KUO3F [P21/m] was studied in ML-r²SCAN shifted to the HSE06 gap, where its α_dir(589 nm) equals 0.0 per μm.
Within ML-r²SCAN+rVV10 shifted to the HSE06 gap, LiAgSn2Cl6 [R3] is found to have an α_dir(589 nm) of 0.0 per μm.
Within ML-r²SCAN+rVV10 shifted to the HSE06 gap, TlNaTeO3 [Iba2] is found to have an α_dir(589 nm) of 0.0 per μm.
Within ML-r²SCAN shifted to the HSE06 gap, CuSr2Cl6 [R3] is found to have an α_dir(589 nm) of 0.0 per μm.
SiAs [C2/m] was studied in ML-r²SCAN+rVV10 shifted to the HSE06 gap, where its α_dir(589 nm) equals 1.2 per μm.
K4SrU3O12 [Im-3m] was studied in ML-r²SCAN shifted to the HSE06 gap+SOC, where its α_dir(589 nm) equals 0.0 per μm.
Ag2NaTiOF5 [I4mm] was studied in ML-r²SCAN shifted to the HSE06 gap, where its α_dir(589 nm) equals 0.0 per μm.
Within ML-r²SCAN+U shifted to the HSE06 gap, CsNiVF6 [C2/m] is found to have an α_dir(589 nm) of 0.0 per μm.
FeSiMoO6 [P42nm] was studied in ML-r²SCAN+U shifted to the HSE06 gap, where its α_dir(589 nm) equals 0.1 per μm.
Within ML-r²SCAN shifted to the HSE06 gap, Bi5TiVWO15 [C2] is found to have an α_dir(589 nm) of 0.0 per μm.
ordered Rb1.5Na0.5GeO3 [P-3m1] was studied in ML-r²SCAN shifted to the HSE06 gap, where its α_dir(589 nm) equals 0.0 per μm.
Rb2LiTaH6 [P-3m1] was studied in ML-r²SCAN shifted to the HSE06 gap, where its α_dir(589 nm) equals 0.5 per μm.